A fitted model's guesses:

When Ac₃Rh₂ [R-3, #148] is calculated with ML-r²SCAN, the Drude plasma frequency is 2.09 eV.
We ran ML-r²SCAN+rVV10 on La₁₂Sc₆SnGe₂Sb₆S₉ [I-4m2, #119] and found that its Drude plasma frequency is 2.42 eV.
We ran ML-r²SCAN on VRh6Ga [P4/mmm] and found that its Drude plasma frequency is 4.78 eV.
When LaTiAl11 [C2/m] is calculated with ML-r²SCAN, the Drude plasma frequency is 4.37 eV.
We ran ML-r²SCAN+rVV10 on Ca₁₁Ga₃BiP₄ [R3m, #160] and found that its Drude plasma frequency is 1.25 eV.
When Mg₃ZnGe₆Rh₂ [P4mm, #99] is calculated with ML-r²SCAN, the Drude plasma frequency is 4.38 eV.
When Hf3GeCN [P-3m1] is calculated with ML-r²SCAN, the Drude plasma frequency is 4.05 eV.
We ran ML-r²SCAN on La₇ScFePt₃ [P-3m1, #164] and found that its Drude plasma frequency is 2.36 eV.